* trigonal O14Sc3Si2Sr3Ta in P321, trigonal: ML-r²SCAN+U and HSE06 optical refractive index 1.8
* triclinic C3MgN6Ni2 in P-1, triclinic: ML-HSE06 optical refractive index 2.1
* hexagonal Cl3CsSr in P63/mmc, hexagonal: ML-HSE06 optical refractive index 1.58
* monoclinic Ca2O8Sn2Ti in C2/m, monoclinic: ML-HSE06 optical refractive index 1.9
* YNbO4 in P2/c: ML-r2SCAN optical refractive index 2.2
* rhombohedral Cs4F6Ru in R-3c, rhombohedral: ML-r²SCAN, of the electrons alone, at long wavelengths optical refractive index 1.59
* Ca5Re2SeF16 in R-3m: ML-HSE06 optical refractive index 1.61
* monoclinic MnO8Sn2Sr2 in C2/m, monoclinic: ML-HSE06 optical refractive index 1.9